Estimated by a model fitted to DFT

Compound; Functional; Remark; Result
Au (001) deposited on YOF (0001); estimated r2SCAN+rVV10; this method failed a lab check: a work of adhesion's change between two substrates; work of separation (WoS) 0.5 J/m²
YAg (100)/PaIr3 (100) interface; estimated r2SCAN+rVV10; -; work of interfacial separation 4.7 J/m²